A fitted model's guesses for real and hypothetical materials (not calculations)

LaMg3Sc3SnGe4 in P-6m2; ML-r²SCAN; absorption of a small sphere in water (700 to 1350 nm) 4.34 μm²/μm³